# Neural-network predictions for real and hypothetical materials (not first-principles results)

ML-r²SCAN gives Sr$_2$P$_2$Se$_6$ (P2$_1$/c) (evaluated at temperature T = 300 K) a lattice thermal diffusivity of 0.9 mm²/s.

ML-r²SCAN+rVV10 gives CoFeSc$_2$GaO$_7$ (Pmma) (evaluated at temperature T = 300 K) a lattice thermal diffusivity of 3.7 mm²/s.

ML-r²SCAN+rVV10 gives Mg$_4$Te$_3$S (Pmn2$_1$) (evaluated at temperature T = 300 K) a lattice thermal diffusivity of 5 mm²/s.

ML-r²SCAN+rVV10 predicts that Ca$_2$Bi$_2$Se$_5$ (P$\bar{3}$m1) (evaluated at temperature T = 300 K) has a lattice thermal diffusivity of 1.7 mm²/s.